Surrogate-model predictions

3C-SiC [F-43m], phosphorus substitutional on silicon paired with a tin substitutional on carbon (P_{Si}–Sn_{C}) by ML-hybrid DFT (HSE06) (remark: shallow levels aren't counted) => (+2/+1) thermodynamic transition level above the valence band edge 0.14 eV